Machine-learning estimates, not calculations

ML-estimated HSE06 predicts that interstitial tantalum diffusion in ZnSe (F-43m, #216) (zinc-blende, 2+ charge state) has a migration barrier of 1.16 eV.

surrogate HSE06 predicts that Pt migration by the interstitial mechanism in GeO2 (P3121) (α-quartz, charge +1) has a migration barrier of 0.68 eV.

estimated r²SCAN gives vacancy-assisted diffusion of substitutional zinc on carbon sites in SiC (F-43m, #216) (3C, 2+ charge state) a migration barrier of 5.32 eV.

ML-estimated r²SCAN predicts that vanadium migration by the interstitial mechanism in ZnTe (F-43m) (zinc-blende, charge +2) has a migration barrier of 1.28 eV.